Estimated by a model fitted to DFT

According to ML-HSE06, Ge on Ga's site next to Ti on Ga's site in zinc-blende GaAs (space group F-43m) (remark: shallow levels aren't counted) has a +2/+1 charge-state transition energy above the VBM of 0.39 eV. At the surrogate HSE06 level, the Ni_i defect paired with an interstitial Li atom at nearest-neighbour distance in zinc-blende InP shows a binding energy of the complex formed via Li_i(+1) + Ni_i(+1) → Li_i–Ni_i(+2) of -0.21 eV. At the ML-predicted HSE06 level, oxygen replacing a nitrogen atom next to a Sb_Al substitution in wurtzite AlN (remark: shallow levels aren't counted) shows a -1/-3 level relative to the VBM of 5.56 eV. At the ML-HSE06 level, a nearest-neighbor pair of substitutional S on the C sublattice and S substituting for C in 4H-SiC shows a binding energy of the +1 complex of 0.33 eV. At the ML-r2SCAN level, the +1 state of the As_O-V_O pair in Ga2O3 (β-phase) shows an activation energy for migration of 2.68 eV. At the surrogate HSE06 level, C on O's site next to Zr on Al's site in theta-Al2O3 (space group C2/m) shows a pair binding energy for a Fermi level at mid-gap of 0.62 eV. At the ML-r2SCAN level, the Ni_Ca–V_Ca complex, q = -2 in CaF2 (space group Fm-3m) (fluorite-type) shows a migration energy of 1.91 eV. At the ML-HSE06 level, B substituting for Zr next to an extra, interstitial Cu atom in monoclinic ZrO2 (remark: shallow levels aren't counted) shows a transition level above valence band (+3/+2) of 0.35 eV. At the surrogate HSE06 level, the Zn vacancy in the first coordination shell of Mo occupying one Zn site in wurtzite ZnO (remark: shallow levels aren't counted) shows a ε(+2/+1) referenced to the valence band edge of 0.47 eV. At the ML-HSE06 level, Mn on Hf's site next to Ti on Hf's site in HfZrO4 (space group Pc) (an ordered alloy) shows a complex binding energy for total charge 0 of 0.12 eV. According to ML-estimated HSE06, the Sr interstitial, q = +2 in Y3Al5O12 (garnet) has a hopping barrier for long-range diffusion of 1.03 eV. According to ML-estimated HSE06, a Te atom occupying an O site beside a Fe atom occupying a Ge site in rutile GeO2 has a binding energy at E_F = mid-gap of 0.69 eV. According to ML-HSE06, the Ta_Mo-Cu_i pair in bulk 2H-MoS2 has a pair binding energy at total charge 0 of 0.51 eV. According to ML-estimated HSE06, Mo in place of one Ti atom paired with N replacing an O atom in anatase TiO2 (space group I41/amd) has a binding energy of the neutral pair of 1.99 eV. According to surrogate HSE06, the Cl_O-Y_La complex in rhombohedral LaAlO3 has a reaction energy gain for Cl_O(+1) + Y_La(0) → Cl_O–Y_La(+1) of 0.21 eV. According to surrogate HSE06, the 1NN complex of F occupying one O site with Si at a site normally held by O in bixbyite In2O3 (space group Ia-3) (remark: shallow levels aren't counted) has a transition level for +7/+5 relative to the VBM of 1.01 eV. At the ML-predicted HSE06 level, Lu occupying one Hf site as a nearest neighbour of a single Ni interstitial in m-HfO2 shows a fixed-charge binding energy for Lu_Hf(-1) + Ni_i(+3) → Lu_Hf–Ni_i(+2) of 0.94 eV. At the ML-HSE06 level, a complex of an extra, interstitial C atom and a Ni interstitial in silicon shows a complex binding energy, C_i(+1) + Ni_i(0) → C_i–Ni_i(+1) of 0.73 eV. At the estimated HSE06 level, the B_N-F_N complex in bulk hexagonal BN shows a neutral-state association energy of 2.7 eV. According to surrogate HSE06, F in place of one O atom paired with a P_O substitution in α-quartz SiO2 (remark: shallow levels aren't counted) has a transition level above valence band (+1/0) of 2.11 eV. According to ML-HSE06, Ta at a Ga site next to an O interstitial in InGaZnO4 (space group P2/m) (an ordered alloy) (remark: shallow levels aren't counted) has a +2/0 transition level relative to the CBM (downward) of 1.21 eV. According to ML-predicted HSE06, the nearest-neighbour configuration of F on the O sublattice and a single Co interstitial in rutile SnO2 (remark: shallow levels aren't counted) has a +4/+3 thermodynamic level (from VBM) of 0.19 eV. According to ML-estimated HSE06, interstitial nitrogen paired with a sodium interstitial in wurtzite GaN has a pair binding energy at total charge 0 of 1.22 eV. According to estimated HSE06, the interstitial Sn atom [0] in WS2 (space group P63/mmc) (bulk 2H) has a migration energy of 1.07 eV. At the ML-estimated HSE06 level, the Cl_As-Sn_In complex in CuAu-type InGaAs2 (an ordered alloy) shows a binding energy (positive if they attract) (Cl_As(+2) + Sn_In(+1) → Cl_As–Sn_In(+3)) of -0.78 eV. According to ML-estimated HSE06, the Si_O-Zr_Si pair in hafnon, HfSiO4 (remark: shallow levels aren't counted) has a 0/-1 transition level relative to the CBM (downward) of 3.09 eV. According to ML-HSE06, F on the O sublattice with one Co atom in an interstitial position as its nearest neighbour in cubic Y2O3 (space group Ia-3) has a binding energy of the 0 complex of 0.55 eV. At the estimated r²SCAN level, vacancy-assisted diffusion of substitutional vanadium on C sites in diamond-cubic C (q = -2) shows a migration barrier of 6.61 eV. According to ML-r2SCAN, S(Te) diffusing via V(Te) [+2] in zinc-blende CdTe has a rate-limiting migration barrier of 1.15 eV. At the surrogate r2SCAN level, carbon migration by the interstitial mechanism in BeO (space group P63mc) (wurtzite, charge 0) shows an energy barrier for diffusion (excluding formation) of 1.69 eV. At the ML-HSE06 level, an interstitial Fe atom and the Se_O substitutional defect side by side in orthorhombic Si2N2O shows a pair binding energy (Se_O(+1) + Fe_i(+1) → Se_O–Fe_i(+2)) of 0.18 eV. According to surrogate HSE06, the Zr-on-Zn substitution next to the Sn-on-Zn substitution in zinc-blende ZnTe has a reaction energy gain for Sn_Zn(0) + Zr_Zn(0) → Sn_Zn–Zr_Zn(0) of 0.25 eV.